Machine-learning estimates for real and hypothetical materials (not simulated directly)

With ML-r2SCAN, we obtain for Ni8Al2Ti3Dy3 (space group P4mm) (remark: 4f levels left out) an estimated E_g of 0.00 eV.